Surrogate-model predictions

As migration by the vacancy mechanism in HfO2 (space group Pca21) (polar orthorhombic, on O's site, paired with a vacancy of O, charge +1) was studied in surrogate r2SCAN, where its migration barrier equals 1.97 eV.